ML estimates for known or invented materials (not simulated directly):

compound & space group & method & static k value \\
\hline
Zn2V2O7 & C2/c & ML-PBEsol+U & 9.9 \\